Machine-learning estimates, not calculations

| compound | space group | case | functional | remark | result |
|---|---|---|---|---|---|
| quartz (silica) | P3₂21 | nearest-neighbor N_O–Lu_Si pair | estimated HSE06 | - | binding energy (positive if they attract) (Lu_Si(0) + N_O(0) → Lu_Si–N_O(0)) 1.59 eV |
| monoclinic hafnium oxide | P2₁/c | nearest-neighbor B_Hf–Ag_Hf pair | estimated HSE06 | shallow levels aren't counted | transition level above valence band (-1/-2) 1.37 eV |
| monoclinic zirconia | P2₁/c | nearest-neighbor Sn_Zr–Mg_Zr pair | ML-HSE06 | - | binding energy (positive if they attract) (Mg_Zr(0) + Sn_Zr(0) → Mg_Zr–Sn_Zr(0)) 0.32 eV |
| aluminum nitride (AlN) | - | nearest-neighbor Nᵢ–As_N pair | ML-predicted HSE06 | - | binding energy (positive if they attract) (Fermi level at the valence band's top) 0.75 eV |
| SiC | F-43m | Ti migration by the interstitial mechanism, 3C, charge +1 | ML-estimated r2SCAN | - | migration barrier 2.53 eV |